Surrogate-model predictions

Task: estimate the ML-HSE06 result for the zirconium vacancy paired with gallium substituting for zirconium in m-zirconia.
Answer: binding energy (positive if they attract) (between neutral defects) 1.01 eV

Task: estimate the surrogate HSE06 result for tin substituting for gallium paired with molybdenum substituting for gallium in gallium nitride.
Answer: binding energy (positive if they attract) (Mo_Ga(+2) + Sn_Ga(+1) → Mo_Ga–Sn_Ga(+3)) -0.86 eV

Task: estimate the ML-HSE06 result for tin substituting for silicon paired with gold substituting for silicon in 4H-silicon carbide [#186] (remark: shallow levels aren't counted).
Answer: transition level above valence band (-2/-3) 2.86 eV

Q: What does estimated r2SCAN give for In migration by the interstitial mechanism in ZnTe [F-43m] (zinc-blende, charge +3)?
A: The migration barrier is 1.17 eV.

Task: estimate the ML-HSE06 result for a lithium interstitial paired with substitutional bismuth in silicon.
Answer: binding energy (positive if they attract) (Bi_Si(+1) + Li_i(+1) → Bi_Si–Li_i(+2)) -0.36 eV

Task: estimate the ML-estimated HSE06 result for a fluorine interstitial paired with lithium substituting for tungsten in 2H-tungsten disulfide [#194].
Answer: binding energy (positive if they attract) (Li_W(0) + F_i(-1) → Li_W–F_i(-1)) 0.9 eV

Q: What does ML-estimated HSE06 give for Cu on Hf's site next to interstitial H in monoclinic HfO2 [P21/c]?
A: The binding energy (positive if they attract) (Cu_Hf(-1) + H_i(+1) → Cu_Hf–H_i(0)) is 1.04 eV.

Q: What does surrogate HSE06 give for interstitial beryllium (Be_i) diffusion in rhombohedral lithium tantalate (q=+2)?
A: The migration barrier is 1.01 eV.

Q: What does estimated HSE06 give for Ag on Al's site next to F on O's site in θ-Al2O3 [C2/m]?
A: The binding energy (positive if they attract) (Ag_Al(-1) + F_O(+1) → Ag_Al–F_O(0)) is 1.34 eV.

Task: estimate the estimated HSE06 result for interstitial molybdenum paired with antimony substituting for molybdenum in molybdenite (molybdenum disulfide) [#194] (remark: shallow levels aren't counted).
Answer: transition level above valence band (+1/0) 1.3 eV

Q: What does surrogate r2SCAN give for interstitial niobium (Nb_i) diffusion in zircon-type ZrSiO4 (q=+2)?
A: The migration barrier is 0.5 eV.

Task: estimate the ML-estimated HSE06 result for S on N's site next to interstitial vanadium (V, which isn't a vacancy) in wurtzite AlN [P63mc].
Answer: binding energy (positive if they attract) (S_N(0) + vanadium_i(0) → S_N–vanadium_i(0)) 1.06 eV

Q: What does ML-estimated HSE06 give for manganese substituting for gallium paired with an arsenic-on-gallium antisite in gallium arsenide (remark: shallow levels aren't counted)?
A: The transition level above valence band (+1/0) is 0.69 eV.

Task: estimate the ML-HSE06 result for a fluorine interstitial paired with niobium substituting for gallium in beta-gallium oxide [#12].
Answer: binding energy (positive if they attract) (Nb_Ga(+2) + F_i(0) → Nb_Ga–F_i(+2)) 0.26 eV

Q: What does estimated HSE06 give for nitrogen substituting for oxygen paired with beryllium substituting for magnesium in magnesium oxide (remark: shallow levels aren't counted)?
A: The transition level above valence band (+4/+3) is 0.04 eV.

Task: estimate the ML-predicted HSE06 result for N on O's site next to Na on Ge's site in rutile GeO2 [P42/mnm] (remark: shallow levels aren't counted).
Answer: transition level above valence band (-2/-3) 2.08 eV